Estimated by a model fitted to DFT

1. β-gallium oxide in C2/m, #12, complex formed by a potassium interstitial defect and the oxygen self-interstitial ($\mathrm{K_{i}}$–$\mathrm{O_{i}}$): ML-estimated HSE06 hybrid DFT E$_{bind}$ for ($\mathrm{K_{i}}$-$\mathrm{O_{i}}$)$^{1-}$ from $\mathrm{K_{i}}^{1+}$ + $\mathrm{O_{i}}^{2-}$ (> 0 is attractive) 1.57 eV
2. HfZrO4 in Pc, Y on Hf's site next to a vacancy of Zr, an ordered alloy: surrogate HSE06 hybrid DFT E$_{bind}$ for Fermi level at the host's own trapped hole's level (> 0 is attractive) 1.2 eV